# Approximate values from a learned model for possibly hypothetical materials (not simulated directly)

ML-HSE06 gives amorphous silicon yttrium titanium oxynitride (Si₀.₅₈Y₀.₃₂Ti₀.₁O₀.₉₇₈N₀.₅₇₅) (remark: a learned potential made the glass) an estimated energy gap including band tails of 3.45 eV.
ML-r2SCAN+D3 predicts that amorphous arsenic-selenium (30 at.% As and 70 at.% Se) (remark: a learned potential made the glass) has an estimated energy gap excluding band tails of 1.63 eV.
ML-HSE06 predicts that a-Ge–Si–Se (46 at.% Ge, 10 at.% Si and 44 at.% Se) (remark: a learned potential made the glass) has an estimated energy gap excluding band tails of 1.75 eV.
ML-r2SCAN gives a-Al₀.₄₃Ta₀.₄₂Si₀.₁₂Sc₀.₀₃Ox (remark: a learned potential made the glass) an estimated energy gap including band tails of 3.80 eV.
ML-HSE06 gives a-Sb–Te–Se (16 at.% Sb, 16 at.% Te and 68 at.% Se) (remark: a learned potential made the glass) an estimated energy gap excluding band tails of 1.42 eV.
ML-r2SCAN+D3 predicts that a-Sb–Se (38 at.% Sb and 62 at.% Se) (remark: a learned potential made the glass) has an estimated energy gap excluding band tails of 1.31 eV.
ML-HSE06 predicts that a-AlLaSiOx (Al:La:Si = 79:16:5) (remark: a learned potential made the glass) has an estimated energy gap including band tails of 5.34 eV.
ML-r2SCAN+D3 gives a-Ga–Si–Sb–Se (18 at.% Ga, 8 at.% Si, 11 at.% Sb and 63 at.% Se) (remark: a learned potential made the glass) an estimated energy gap excluding band tails of 1.65 eV.
ML-r2SCAN predicts that amorphous Si87Al13 oxynitride with 9% N (remark: a learned potential made the glass) has an estimated energy gap including band tails of 4.40 eV.
ML-r2SCAN+D3 predicts that a-Ga–As–Se–S (7 at.% Ga, 12 at.% As, 6 at.% Se and 75 at.% S) (remark: a learned potential made the glass) has an estimated energy gap excluding band tails of 1.81 eV.
ML-HSE06 predicts that amorphous Al60La20Sc11As9 oxide (remark: a learned potential made the glass) has an estimated energy gap including band tails of 5.24 eV.
ML-HSE06 predicts that a-Ge–Si–Te (16 at.% Ge, 7 at.% Si and 77 at.% Te) (remark: a learned potential made the glass) has an estimated energy gap excluding band tails of 1.32 eV.
ML-r2SCAN+D3 predicts that amorphous Ge44Ga14Se16Si26 (remark: a learned potential made the glass) has an estimated energy gap excluding band tails of 1.51 eV.
ML-r2SCAN+D3 gives a-Ge–As–Sb–Te–Se (6 at.% Ge, 28 at.% As, 11 at.% Sb, 46 at.% Te and 9 at.% Se) (remark: a learned potential made the glass) an estimated energy gap excluding band tails of 1.08 eV.
ML-HSE06 predicts that a-Si₀.₅₄Y₀.₂₈Mg₀.₁₈Ox (remark: a learned potential made the glass) has an estimated energy gap including band tails of 5.68 eV.
ML-HSE06 predicts that amorphous Si49La28Sr23 oxynitride with 36% N (remark: a learned potential made the glass) has an estimated energy gap including band tails of 3.87 eV.